Estimated by a model fitted to DFT

orthorhombic Pd7Se4(010) on hexagonal Ti2InN(0001); surrogate r2SCAN+rVV10; work of separation per unit area: 4.2 J/m^2